{"formula": "Au2Ti2Ta2N3", "sg": "R-3m", "case": "neutral nitrogen-site vacancy, N-rich", "xc": "ML-r2SCAN", "formation energy [eV]": 3.07}
{"formula": "Fm-3m Cu(110) on I-42m Cu2ZnGeSe4(001)", "xc": "ML-r2SCAN+rVV10", "remark": "this method failed a lab check", "work of separation [J/m2]": 1.55}
{"formula": "P63/mmc Ru2B3(10-10) on Pnnm FeSe2(101)", "xc": "ML-r2SCAN+rVV10 with HSE06 band edges", "remark": "this method failed a lab check", "E_c − E_F at the interface [eV]": 1.04}
{"formula": "Nb5Mn4P4", "sg": "I4/m", "case": "neutral niobium-site vacancy, Nb-rich", "xc": "ML-r2SCAN", "formation energy [eV]": 2.32}
{"formula": "Na8Ta9N18", "sg": "P-31m", "xc": "ML-r2SCAN", "shear elastic modulus [GPa]": 84}
{"formula": "Ca2Sn", "sg": "Pnma", "xc": "ML-HSE06+D3", "predicted bandgap energy [eV]": 0.39}
{"formula": "GeSi2P4", "sg": "I-42m", "case": "Ge and Si on each other's sites, charge: 0", "xc": "ML-r2SCAN+rVV10", "swap energy ΔE_swap for two nearby atoms [eV]": -0.06}
{"formula": "BaLa2Si2", "sg": "P2_1/c", "case": "neutral silicon-site vacancy, Si-rich", "xc": "ML-r2SCAN", "formation energy [eV]": 2.20}